Machine-learning estimates, not calculations

| Compound | Method | Remark | Ideal work of separation [J/m²] |
|---|---|---|---|
| Fm-3m Ag (110)/Fd-3m C (110) stack | ML-estimated r2SCAN+rVV10 | this method failed a lab check: work of separation | 1.61 |
| Fm-3m Ca(110) on P21/m Ir4Si5(001) | ML-estimated r2SCAN+rVV10 | - | 2.32 |
| P-6m2 WC (10-10)/I4/mmm Hf3Te2 (001) stack | ML-estimated r2SCAN+rVV10 | - | 0.58 |
| R-3m Sb2Te2Se (0001)/P-3m1 CaO2H2 (0001) stack | ML-estimated r2SCAN+rVV10 | - | 0.22 |
| Pm-3m CoAl(110) on R-3m KErTe2(0001) | ML-estimated r2SCAN+rVV10 | this method failed a lab check: work of separation | 0.32 |
| Fm-3m LuS (100)/I-4 Cu2ZnSnS4 (100) stack | ML-estimated r2SCAN+rVV10 | this method failed a lab check: work of separation | 1.56 |
| I4/mmm In(001) on R-3m As(0001) | ML-estimated r2SCAN+rVV10 | - | 0.5 |
| P6322 Ni3N (10-11)/Pm-3m RuAl (100) stack | ML-estimated r2SCAN+rVV10 | - | 4.99 |
| P63/mmc Nd (0001)/Fd-3m YNi2 (110) stack | ML-estimated r2SCAN+rVV10 | - | 2.85 |
| P6/mmm TiB2 (0001)/P63/mmc Ti (0001) stack | ML-estimated r2SCAN+rVV10 | - | 8.88 |
| P63mc AlN (0001)B/R-3 MgPSe3 (0001) stack | ML-estimated r2SCAN+rVV10 | - | 0.68 |
| Ag (001) deposited on AlF3 (11−20) | ML-estimated r2SCAN+rVV10 | this method failed a lab check: a work of adhesion's change between two substrates | 0.31 |
| P-3m1 Sb2Te (0001)/P63/mmc Tl (0001) stack | ML-estimated r2SCAN+rVV10 | - | 0.54 |
| Fm-3m Ca (100)/I41/a CaMoO4 (001) stack | ML-estimated r2SCAN+rVV10 | this method failed a lab check: work of separation | 1.47 |
| Fm-3m Ir (111)/I4/mcm Mo5Ge3 (110) stack | ML-estimated r2SCAN+rVV10 | - | 4.66 |
| P6/mmm NdGa2 (0001)/Fm-3m GeTe (110) stack | ML-estimated r2SCAN+rVV10 | this method failed a lab check: work of separation | 1.9 |
| F-43m GaP (111)A/P-3m1 Mg3Sb2 (0001) stack | ML-estimated r2SCAN+rVV10 | - | 1.18 |
| Fm-3m KBr (110)/P21/m PbTi3O7 (100) stack | ML-estimated r2SCAN+rVV10 | - | 0.46 |
| Pm-3m HoRh (110)/R-3c Ni3C (11-23) stack | ML-estimated r2SCAN+rVV10 | - | 3.7 |
| Fd-3m ZrMo2 (111)/Fm-3m Pt (110) stack | ML-estimated r2SCAN+rVV10 | - | 5.79 |
| I4/m Nb4N5 (100)/C2/m TaAs2 (20-1) stack | ML-estimated r2SCAN+rVV10 | - | 1.57 |
| Pm-3m ZrRu (110)/Cmcm TiSi2 (001) stack | ML-estimated r2SCAN+rVV10 | - | 3.6 |
| P63/mmc Mo2GaC (0001)/Fddd TiGe2 (111) stack | ML-estimated r2SCAN+rVV10 | - | 3.85 |
| P6/mmm NbB2(10-11) on Pm-3m SmRh(110) | ML-estimated r2SCAN+rVV10 | - | 3.02 |
| Pm-3m BaSnO3(100) on F-43m GaAs(100) | ML-estimated r2SCAN+rVV10 | - | 1.37 |
| C2/m MgV2O6 (001)/C2/c BiO2 (001) stack | ML-estimated r2SCAN+rVV10 | - | 0.71 |
| C2/m Pt3Si (11-1)/Pm-3m ZrIr3 (100) stack | ML-estimated r2SCAN+rVV10 | - | 4.54 |
| F-43m GaSb (110)/P21/c SrNb2O6 (010) stack | ML-estimated r2SCAN+rVV10 | - | 0.49 |
| Fm-3m Cu (110)/I4/m Hf5Te4 (100) stack | ML-estimated r2SCAN+rVV10 | - | 1.32 |
| Fm-3m Ag (111)/Fm-3m Co2MnAl (100) stack | ML-estimated r2SCAN+rVV10 | - | 2.77 |
| P42/nmc HfO2 (001)/I-42d SiO2 (001) stack | ML-estimated r2SCAN+rVV10 | - | 3 |
| P63/mmc AuSn (10-11)/Im-3m W (110) stack | ML-estimated r2SCAN+rVV10 | - | 2.98 |